Estimated by a model fitted to DFT

ML-r²SCAN+rVV10 gives YPt3(100) (Pm-3m)/Ir4Si5(001) (P21/m) a work of separation W_sep of 4.79 J/m².
ML-r²SCAN+rVV10 gives SrH2(100) (Pnma)/CdP2(100) (Pna21) a work of separation W_sep of 0.78 J/m².
ML-r²SCAN+rVV10 predicts that Al(100) (Fm-3m)/MoB2(10-14) (R-3m) has a work of separation W_sep of 2.78 J/m².
ML-r²SCAN+rVV10 gives ZnTe(110) (F-43m)/Ba2ZnBi2(010) (Ibam) a work of separation W_sep of 0.45 J/m².
ML-r²SCAN+rVV10 gives Ti3AlC2(0001) (P63/mmc)/Tb(10-10) (P63/mmc) a work of separation W_sep of 2.85 J/m².
ML-r²SCAN+rVV10 predicts that NaInS2(10-14) (R-3m)/LaCrO3(001) (Pnma) has a work of separation W_sep of 0.78 J/m².
ML-r²SCAN+rVV10 gives Pnma PbBr2(100) on Fm-3m LaP(100) a work of separation W_sep of 0.8 J/m².
ML-r²SCAN+rVV10 predicts that Ta2N(11-2-1) (P-31m)/MgF2(101) (P42/mnm) (remark: this method failed a lab check: work of separation) has a work of separation W_sep of 1.23 J/m².
ML-r²SCAN+rVV10 gives InPO4(011) (Cmcm)/MgTi2O5(110) (Cmcm) a work of separation W_sep of 1.19 J/m².
ML-r²SCAN+rVV10 predicts that Pd13Te3(100) (Fd-3m)/V(100) (Im-3m) has a work of separation W_sep of 4.51 J/m².
ML-r²SCAN+rVV10 gives Ni2In3(01-11) (P-3m1)/Cu2SiSe3(010) (Cc) (remark: this method failed a lab check: work of separation) a work of separation W_sep of 1.13 J/m².
ML-r²SCAN+rVV10 predicts that Na(110) (Im-3m)/Zr2Se(110) (Pnnm) has a work of separation W_sep of 0.99 J/m².